Compound	Functional	Remark	Energy of formation [eV per atom]
amorphous Si0.92Ti0.08O0.24N1.17	ML-r2SCAN+rVV10	a learned potential made the glass	-1.41
amorphous Mg83Zr17 oxynitride with 25% N	ML-r2SCAN+rVV10	a learned potential made the glass	-2.46
amorphous Ni72Mo28	ML-r2SCAN	a learned potential made the glass	0.11
amorphous P86Si7Mo7 oxide	ML-r2SCAN+rVV10	a learned potential made the glass	-2.27
amorphous Hf83Zr14Ta3 oxide	ML-r2SCAN+rVV10	a learned potential made the glass	-3.70
amorphous TiO2-ZrO2-SiO2-GeO2 (23 mol% ZrO2, 18 mol% SiO2 and 18 mol% GeO2, balance TiO2)	ML-r2SCAN+rVV10	a learned potential made the glass	-3.02
amorphous Ge45Sb13Te42	ML-r2SCAN+rVV10	a learned potential made the glass	0.09
amorphous Al0.79Y0.09Si0.07Ca0.05O0.76N0.5	ML-r2SCAN+rVV10	a learned potential made the glass	-2.47
amorphous C0.77H0.23 (3.156 g/cc)	ML-r2SCAN+rVV10	a learned potential made the glass	0.45
amorphous ZrO2-SiO2 (44 mol% SiO2, balance ZrO2)	ML-r2SCAN+rVV10	a learned potential made the glass	-3.32
amorphous La0.52Ta0.29Zr0.19O0.75N0.75	ML-r2SCAN+rVV10	a learned potential made the glass	-2.56
amorphous Ga9Se77Te14	ML-r2SCAN+rVV10	a learned potential made the glass	-0.05
amorphous As55Te31Ge14	ML-r2SCAN+rVV10	a learned potential made the glass	0.11
amorphous ZnO-SnO2-Ga2O3 (molar ratio 77:16:7)	ML-r2SCAN+rVV10	a learned potential made the glass	-1.66
amorphous Si0.64Al0.36O1.09N0.49	ML-r2SCAN+rVV10	a learned potential made the glass	-2.37
amorphous Zn76As16Ga8 oxide	ML-r2SCAN+rVV10	a learned potential made the glass	-1.64
amorphous Si51Al38W11 oxide	ML-r2SCAN+rVV10	a learned potential made the glass	-2.90
amorphous Mo45Ca37Zn18	ML-r2SCAN	a learned potential made the glass	0.27
amorphous SiO2-B2O3-Nb2O5-Y2O3 (molar ratio 56.1:19.4:14.4:10.1)	ML-r2SCAN+rVV10	a learned potential made the glass	-2.95
amorphous N74B26	ML-r2SCAN	a learned potential made the glass	-0.72
amorphous Zr45Al41La9Hf5 oxide	ML-r2SCAN+rVV10	a learned potential made the glass	-3.52
amorphous Si96Ba4 oxide	ML-r2SCAN+rVV10	a learned potential made the glass	-3.00
amorphous Ge48F52 at 2.796 g/cm³	ML-r2SCAN+rVV10	a learned potential made the glass	-0.85
amorphous GeO2-SiO2-MgO (molar ratio 65:17:18)	ML-r2SCAN+rVV10	a learned potential made the glass	-2.11
amorphous Co66Ge30As4	ML-r2SCAN+rVV10	a learned potential made the glass	0.02
amorphous WO3-ZrO2 (molar ratio 66:34)	ML-r2SCAN+rVV10	a learned potential made the glass	-2.64
amorphous Zr88Al12 oxide	ML-r2SCAN+rVV10	a learned potential made the glass	-3.62
amorphous S41Ta22Se22Ga15	ML-r2SCAN+rVV10	a learned potential made the glass	-0.81
amorphous Hf58Ba33Ta9 oxide	ML-r2SCAN+rVV10	a learned potential made the glass	-3.56
amorphous Ga34As28Se24Ge14	ML-r2SCAN+rVV10	a learned potential made the glass	-0.23
amorphous La59Mo35Ni6	ML-r2SCAN	a learned potential made the glass	0.20
amorphous Si76Al24 (3.028 g/cc)	ML-r2SCAN+rVV10	a learned potential made the glass	0.21